Machine-learning estimates, not calculations

At the estimated DFT-HSE06 level, Fe on Hf's site next to interstitial F in monoclinic HfO2 (P21/c) shows a binding energy (positive if they attract) (Fe_Hf(-2) + F_i(-1) → Fe_Hf–F_i(-3)) of -0.16 eV.
According to estimated DFT-HSE06, a missing Ga atom next to Be at the Ga position in monoclinic Ga1 In1 O4 Zn1 (P2/m) (an ordered alloy) has a binding energy (positive if they attract) (Be_Ga(-1) + v_Ga(-2) → Be_Ga–v_Ga(-3)) of -0.24 eV.
At the surrogate DFT-HSE06 level, an interstitial Li atom next to an interstitial Cr atom in monoclinic ordered Hf$_{0.5}$Zr$_{0.5}$O$_2$ (Pc) (an ordered alloy) shows a binding energy (positive if they attract) (Fermi level at the conduction band's bottom) of 0.25 eV.
At the ML-estimated DFT-HSE06 level, Cl at the N position next to Ca at the Ga position in Ga1 N1 shows a binding energy (positive if they attract) (between neutral defects) of 3.71 eV.
At the ML-estimated DFT-HSE06 level, Ti at the C position next to Ni at the Si position in 4H-SiC (P6$_3$mc) shows a binding energy (positive if they attract) (between neutral defects) of 1.77 eV.
At the ML-predicted DFT-HSE06 level, an interstitial F atom next to Sb at the Zr position in baddeleyite (ZrO$_2$) shows a binding energy (positive if they attract) (Sb_Zr(+1) + F_i(0) → Sb_Zr–F_i(+1)) of 0 eV.
At the ML-predicted DFT-HSE06 level, an interstitial Mn atom next to an interstitial Cu atom in corundum (Al$_2$O$_3$) shows a binding energy (positive if they attract) (Cu_i(+1) + Mn_i(0) → Cu_i–Mn_i(+1)) of 0.71 eV.
According to estimated DFT-HSE06, an interstitial Ni atom next to Hf at the Ga position in monoclinic Ga$_2$O$_3$ has a binding energy (positive if they attract) (Fermi level at the conduction band's bottom) of 0.05 eV.